Machine-learning estimates, not calculations

When Ga on In's site next to interstitial vanadium (V, which isn't a vacancy) in zinc-blende InP (F-43m) is calculated with ML-estimated HSE, the pairing energy (isolated defects minus complex) for Ga_In× + vanadium_i• → (Ga_In-vanadium_i)• is 0.22 eV. We ran ML-predicted HSE06 on molybdenum at a hafnium site paired with strontium on the hafnium site in HfO2 (Pca21) and found that its binding energy (positive if they attract) (Mo_Hf(-1) + Sr_Hf(-2) → Mo_Hf–Sr_Hf(-3)) is -0.13 eV.